La3Mg2Pt2I3 [P-6m2] | ML-r2SCAN, quasi-harmonic to first order | average linear CTE at 300 K (r2SCAN) 17.3 ppm/°C
Mn7Nb4Al5 [P-43m] | ML-r2SCAN, quasi-harmonic to first order | average linear CTE at 300 K (r2SCAN) 10.8 ppm/°C
Ta2Nb3CrN3 [Cmmm] | ML-r2SCAN, quasi-harmonic to first order | average linear CTE at 300 K (r2SCAN) 5.5 ppm/°C
Sc2Au2Zn [I4/mmm] | ML-r2SCAN, quasi-harmonic to first order | average linear CTE at 300 K (r2SCAN) 14.2 ppm/°C
YRh2IrC [P4/mmm] | ML-DFT-r2SCAN | average linear thermal expansion coefficient at 300 K 8.0 ppm/°C
MnGa2Si [P6_3/mmc] | ML-r2SCAN, quasi-harmonic to first order | average linear CTE at 300 K (r2SCAN) 13.0 ppm/°C
Hf3Hg4B4 [P-3m1] | ML-r2SCAN, quasi-harmonic to first order | average linear CTE at 300 K (r2SCAN) 12.8 ppm/°C
CdMn4S5 [I4/m] | ML-r2SCAN, quasi-harmonic to first order | average linear CTE at 300 K (r2SCAN) 16.3 ppm/°C
AgCl [P2/m] | ML-r2SCAN+rVV10, quasi-harmonic to first order | average linear CTE at 300 K (r2SCAN) 27.0 ppm/°C
Ni6SnO8 [Fm-3m] | ML-DFT-r2SCAN | average linear thermal expansion coefficient at 300 K 9.2 ppm/°C
Mg3N2 [R-3c] | ML-r2SCAN, quasi-harmonic to first order | average linear CTE at 300 K (r2SCAN) 8.9 ppm/°C
Na4Li8Mg3P6 [Ibca] | ML-r2SCAN+rVV10, quasi-harmonic to first order | average linear CTE at 300 K (r2SCAN) 23.6 ppm/°C
CuPd3Hg2 [I4_1/amd] | ML-r2SCAN, quasi-harmonic to first order | average linear CTE at 300 K (r2SCAN) 16.9 ppm/°C
NaLaAuBi [F-43m] | ML-r2SCAN, quasi-harmonic to first order | average linear CTE at 300 K (r2SCAN) 23.6 ppm/°C
Ag3SbTe3 [Pnma] | ML-DFT-r2SCAN | average linear thermal expansion coefficient at 300 K 18.8 ppm/°C
LaBO3 [P21/m] | ML-DFT-r2SCAN | average linear thermal expansion coefficient at 300 K 9.7 ppm/°C